HoGaFe4Pt2O12 in P-1
functional: ML-r2SCAN+U
splitting between the lowest CB and the next like-spin CB: 0.04 eV

CuO3Ta in #62, Zn at an interstitial site (Zn(i))
functional: ML-r2SCAN, against HSE06's band edges
trap depth of the deepest defect level, relative to the nearest band edge: 0.62 eV

B7H7AgO3S in P21/c
functional: ML-r2SCAN+rVV10 shifted to the HSE06 gap
birefringence Δn at long wavelengths: 0.088

ScCu2Pt4Au2 in Fmm2
functional: ML-DFT (r2SCAN)
degree of transport spin polarisation: 11 %

Ba8SiGe3Pt18Au6 in R-3m
functional: ML-DFT (r2SCAN)
lowest unscreened intraband plasma energy over electric-field directions: 1.85 eV

Ca2Ni3ZnAs4 in P-4m2
functional: ML-DFT (r2SCAN)
E_coh per atom: 3.80 eV per atom

In0.125Ga0.875As0.625Sb0.375/InxGa1−xP (x = 0.8125) heterostructure, pseudomorphic on GaAs(001)
functional: ML-HSE06 + SOC
predicted band gap of In0.8125Ga0.1875P: 1.57 eV

Br9CrFeK3 in #194
functional: ML-r2SCAN+U+rVV10 shifted to the HSE06 gap
direct contribution to the absorption coefficient at 589 nm: 0.2 per μm